Q: What does an ML model of a dielectric-dependent hybrid with spin–orbit coupling give for the K₀.₅Ag₀.₅TaO₃/YScO₃ heterojunction, (001) orientation, at the in-plane lattice constant of PbHfO₃ (remark: this method failed a lab check)?
A: The valence band lineup (first layer measured from the second layer) is 0.28 eV.

Q: What does ML-r2SCAN+D3 give for amorphous Si₁₉As₁₂Se₆₉ (remark: a learned potential made the glass)?
A: The E_form is -0.23 eV per atom.

Task: estimate the ML-r2SCAN meta-GGA result for amorphous 48.7Al₂O₃·20Y₂O₃·26.1SiO₂·5.2La₂O₃ (remark: a learned potential made the glass).
Answer: E_form -3.31 eV per atom

Q: What does ML-DD-RSH-CAM give for interstitial F in F3 Rh1 [Pbcm] (remark: further charges may be stable)?
A: The ε(0/-1) − Ev is 2.86 eV.

Task: estimate the ML-r2SCAN meta-GGA result for Ba1 Pd1 Rh2 [Fm3̄m].
Answer: plasma frequency ωp 3.78 eV

Task: estimate the ML-r2SCAN+rVV10 with HSE06 band edges result for a Sn (100) coating on BiOCl (001).
Answer: n-type SBH -0.08 eV

Q: What does ML-r2SCAN+U give for CrMnF5 [C2/c]?
A: The mh* is 4.2 m_0.

Q: What does ML-r2SCAN+U give for Ge7 Mg1 O28 S1 V7 [P1̄]?
A: The estimated band gap is 1.12 eV.